According to ML-r2SCAN, Sn24Ag7Zn6La3 (P-1) has a modulus of elasticity in shear of 22 GPa.